Estimates, from a fitted model

Columns: ML-estimated bandgap [electron volts]; ML-estimated average atomic volume [Å³]; ML-estimated bulk modulus [GPa]; ML-estimated Debye temperature [K]; ML-estimated polycrystalline shear modulus [GPa]
Ti0.9566Rh0.0503S2: 0.66 19.0 47 328 28.7
Cs2Li4YSb3: 1.08 30 23 201 15.0
SnNi2O4: 2.93 10.8 190 494 74
Ag6S2ClO8F: 3.15 14.7 59 175 9.0
GaAs0.39Sb0.61: 0.71 26 64 294 38.8
BiFe2RbO5: 1.79 14.5 80 327 40.0
Al0.46Ga0.54As: 1.99 23 75 357 44.1
BaH9ClO5 (space group P-1): 6.17 10.7 27 308 12.5